Estimated by a model fitted to DFT

estimated r2SCAN+rVV10 gives ThSe(100) [Fm-3m] grown on FeNi<sub>3</sub>(111) [Pm-3m] an interfacial work of separation of 2.84 J m-2. estimated r2SCAN+rVV10 predicts that Pt(110) [Fm-3m] grown on LiGa(111) [Fd-3m] has an interfacial work of separation of 3.85 J m-2. estimated r2SCAN+rVV10 predicts that YIr<sub>2</sub>(110) [Fd-3m] grown on Zn(0001) [P6<sub>3</sub>/mmc] has an interfacial work of separation of 3.31 J m-2. estimated r2SCAN+rVV10 gives Li(110) bonded to Hf-terminated SrHfO<sub>3</sub>(010) (orthorhombic perovskite structure) (remark: this method failed a lab check: a work of adhesion's change between two substrates) an interfacial work of separation of 1.14 J m-2.